Estimated by a model fitted to DFT

* SiC (F-43m), Ni migration by the interstitial mechanism, 3C, charge +1: ML-predicted HSE06 long-range migration barrier 1.68 eV